Estimated by a model fitted to DFT

Crystal	Symmetry	System	Method	Result
diamond-cubic Ge	Fd-3m	Al on Ge's site next to interstitial N	estimated HSE	binding energy (positive if they attract) (Al_Ge(-1) + N_i(+1) → Al_Ge–N_i(0)) 1.06 eV
ferroelectric orthorhombic HfO2	-	Ni incorporated on the Hf sublattice next to Na incorporated on the Hf sublattice	ML-HSE	binding energy (positive if they attract) (Na_Hf(0) + Ni_Hf(0) → Na_Hf–Ni_Hf(0)) 1.24 eV
c-Si	-	Cl interstitial defect next to a C interstitial defect	ML-predicted HSE	binding energy (positive if they attract) (between neutral defects) 2.21 eV
zinc-blende GaAs	#216	Te incorporated on the As sublattice next to K incorporated on the Ga sublattice	estimated HSE	binding energy (positive if they attract) (K_Ga(0) + Te_As(+1) → K_Ga–Te_As(+1)) 0.4 eV
wurtzite AlN	#186	interstitial N next to Fe incorporated on the Al sublattice	estimated HSE	binding energy (positive if they attract) (Fermi level at the valence band's top) 0.11 eV
ordered Hf0.5Zr0.5O2	#7	Fe incorporated on the Hf sublattice next to As incorporated on the Zr sublattice, ordered alloy	estimated HSE	binding energy (positive if they attract) (Fermi level at the conduction band's bottom) -0.8 eV
4H-SiC	#186	Fe interstitial defect next to Cl incorporated on the C sublattice	ML-HSE	binding energy (positive if they attract) (Cl_C(-1) + Fe_i(0) → Cl_C–Fe_i(-1)) 1.06 eV
wurtzite ZnO	#186	K interstitial defect next to B incorporated on the Zn sublattice	estimated HSE	binding energy (positive if they attract) (between neutral defects) -0.23 eV
bixbyite In2O3	#206	Ca incorporated on the In sublattice next to Be incorporated on the In sublattice	ML-HSE	binding energy (positive if they attract) (Be_In(-1) + Ca_In(-1) → Be_In–Ca_In(-2)) -0.19 eV
α-quartz SiO2	#154	interstitial Si next to a Cu interstitial defect	ML-predicted HSE	binding energy (positive if they attract) (Cu_i(+1) + Si_i(+2) → Cu_i–Si_i(+3)) -1.64 eV
corundum (Al2O3)	-	Ni interstitial defect next to Fe incorporated on the Al sublattice	estimated HSE	binding energy (positive if they attract) (Fe_Al(0) + Ni_i(+1) → Fe_Al–Ni_i(+1)) 0.65 eV
2H-MoS2	#194	O interstitial defect next to Cl incorporated on the S sublattice	ML-HSE	binding energy (positive if they attract) (Fermi level at the valence band's top) 0.17 eV
wurtzite GaN	-	Cr interstitial defect next to a N vacancy defect	ML-predicted HSE	binding energy (positive if they attract) (v_N(0) + Cr_i(0) → v_N–Cr_i(0)) 2.5 eV
β-Si3N4	#176	Li interstitial defect next to a N vacancy defect	surrogate HSE	binding energy (positive if they attract) (v_N(-1) + Li_i(-1) → v_N–Li_i(-2)) 2.8 eV
monoclinic ZrO2	-	H interstitial defect next to S incorporated on the O sublattice	estimated HSE	binding energy (positive if they attract) (Fermi level at mid-gap) 0.31 eV
hafnon (HfSiO4)	-	vanadium interstitial defect next to Ti incorporated on the Hf sublattice	ML-estimated HSE	binding energy (positive if they attract) (Ti_Hf(0) + vanadium_i(+3) → Ti_Hf–vanadium_i(+3)) 0.54 eV
α-quartz GeO2	-	Mn interstitial defect next to a Cu interstitial defect	ML-predicted HSE	binding energy (positive if they attract) (Cu_i(-1) + Mn_i(0) → Cu_i–Mn_i(-1)) 1.06 eV
c-BN	-	Li incorporated on the B sublattice next to F incorporated on the N sublattice	surrogate HSE	binding energy (positive if they attract) (F_N(0) + Li_B(-2) → F_N–Li_B(-2)) 2.17 eV
zinc-blende Si0.5Ge0.5	-	N incorporated on the Si sublattice next to Ga incorporated on the Ge sublattice, ordered alloy	ML-estimated HSE	binding energy (positive if they attract) (Fermi level at mid-gap) 0.79 eV
zinc-blende InP	#216	In vacancy defect next to Sc incorporated on the In sublattice	surrogate HSE	binding energy (positive if they attract) (Sc_In(0) + v_In(0) → Sc_In–v_In(0)) 0.09 eV
bromellite (BeO)	-	H interstitial defect next to Ba incorporated on the Be sublattice	surrogate HSE	binding energy (positive if they attract) (Ba_Be(0) + H_i(-1) → Ba_Be–H_i(-1)) 0.64 eV
B1 MgO	-	Re incorporated on the Mg sublattice next to Cl incorporated on the O sublattice	estimated HSE	binding energy (positive if they attract) (between neutral defects) 1.65 eV
beta-Ga2O3	#12	Cu interstitial defect next to Li incorporated on the Ga sublattice	surrogate HSE	binding energy (positive if they attract) (Li_Ga(-2) + Cu_i(+1) → Li_Ga–Cu_i(-1)) 1.75 eV
zinc-blende GaSb	F-43m	interstitial Cl next to interstitial N	estimated HSE	binding energy (positive if they attract) (Cl_i(-1) + N_i(-1) → Cl_i–N_i(-2)) 0.2 eV
hexagonal La2O3	-	Si incorporated on the La sublattice next to Al incorporated on the La sublattice	ML-estimated HSE	binding energy (positive if they attract) (Al_La(0) + Si_La(-1) → Al_La–Si_La(-1)) 0.33 eV
rutile SnO2	#136	interstitial Sn next to P incorporated on the Sn sublattice	estimated HSE	binding energy (positive if they attract) (P_Sn(+1) + Sn_i(+4) → P_Sn–Sn_i(+5)) -0.28 eV